Crystal & Symmetry & Method & Result \\
\hline
KCo$_{3}$In$_{4}$ & R$\bar{3}$m & ML-r2SCAN+rVV10 & cohesive energy 3.25 eV/atom \\
YAuSi & P$\bar{6}$2m & ML-DFT (r2SCAN) & reflectance (dip in reflectance) 46.2 % \\